Estimates from a network trained on simulations for possibly hypothetical materials:

ML-DFT-r2SCAN predicts that MgPdAuRh in I4̄m2, No. 119 has a rigidity modulus of 52 GPa.
ML-DFT-r2SCAN gives La2HfPt4Si3 in P-4m2 a rigidity modulus of 40.8 GPa.
ML-DFT-r2SCAN gives Ni3Ga2Si4 in Imm2 a rigidity modulus of 63 GPa.
ML-r2SCAN+rVV10 predicts that Ba₂RhAs in P2₁/m, No. 11 has a rigidity modulus of 13.8 GPa.